ML-r2SCAN predicts that the (100) surface of Ba4Al6O13 (I-43m) has a valence band maximum below the vacuum level of 3.99 eV.